Output of a DFT surrogate for materials that may not exist (not first-principles results).

AlPt2 in Pnma
functional: ML-DFT-r2SCAN
remark: without LO-TO splitting
highest optical phonon frequency at Γ: 329 cm^-1

GeO in P4/nmm
functional: ML-r²SCAN+rVV10
remark: without LO-TO splitting
highest optical phonon frequency at Γ: 554 cm^-1

Be2Zn3O5 in Imm2
functional: ML-DFT-r2SCAN
remark: without LO-TO splitting
highest optical phonon frequency at Γ: 788 cm^-1

Ca(PF6)F in P-1
functional: ML-DFT-r2SCAN
remark: without LO-TO splitting
highest optical phonon frequency at Γ: 883 cm^-1

CrSiMnO6 in P4_2nm
functional: ML-PBEsol+U
remark: without LO-TO splitting
highest optical phonon frequency at Γ: 825 cm^-1

BiY3O4Te3 in P1
functional: ML-DFT-r2SCAN
remark: without LO-TO splitting
highest optical phonon frequency at Γ: 507 cm^-1

SrPt2Zn9 in I41/amd
functional: ML-DFT-r2SCAN
remark: without LO-TO splitting
highest optical phonon frequency at Γ: 229 cm^-1

K4CdBr6 in R-3c
functional: ML-r²SCAN+rVV10
remark: without LO-TO splitting
highest optical phonon frequency at Γ: 164 cm^-1